Machine-learning estimates, not calculations

1. Mg(10-10) (P6_3/mmc) grown on PdCoO2(01-15) (R-3m): ML-r2SCAN+rVV10 work of separation 3.04 J/m²